Machine-learning estimates, not calculations

| crystal | method | remark | work of separation [J/m²] |
|---|---|---|---|
| BaMg2As2(0001)/NaCl(110) junction | ML-r²SCAN+rVV10 | - | 0.5 |
| ZrTe5(021)/CuSe2(001) junction | ML-r²SCAN+rVV10 | - | 0.3 |
| Ba3SnO(100)/Ge(100) junction | ML-r²SCAN+rVV10 | this method failed a lab check: work of separation | 1.7 |
| P42/mnm RuO2(100) on Pnnm RuSb2(110) | ML-r²SCAN+rVV10 | this method failed a lab check: work of separation | 1.9 |
| Ta4AlC3(0001)/RbO(013) junction | ML-r²SCAN+rVV10 | this method failed a lab check: work of separation | 0.3 |
| fcc Co(100)/SrZrN2(10-14) junction | ML-r²SCAN+rVV10 | this method failed a lab check: work of separation | 1.2 |
| P4/mbm Nb3B2(100) on Fm-3m DyH2(111) | ML-r²SCAN+rVV10 | - | 2.5 |
| TiO2(110) (rutile structure) with a CuAu(101) overlayer | ML-r²SCAN+rVV10 | this method failed a lab check: a work of adhesion's change between two substrates | 1 |
| I4/mmm Tb2O2Te(102) on P-3m1 CaZn2P2(10-11) | ML-r²SCAN+rVV10 | - | 0.9 |
| P4/mcc NbTe4(111) on Pm-3m HfIr3(111) | ML-r²SCAN+rVV10 | - | 2.5 |
| HfH2(101)/BP(110) junction | ML-r²SCAN+rVV10 | this method failed a lab check: work of separation | 2.2 |
| SiO2(001) (I-42d)/ThSiO4(110) junction | ML-r²SCAN+rVV10 | - | 2.3 |